A fitted model's guesses for possibly hypothetical materials.

When the (110) surface of TiCrIrGa (space group F-43m) is calculated with ML-r2SCAN, the work function is 4.45 eV.

When a dilute Ge impurity in Sb (space group R-3m, rhombohedral) is calculated with ML-r²SCAN+rVV10, the heat of solution ΔH_sol from the pure element is 0.27 eV.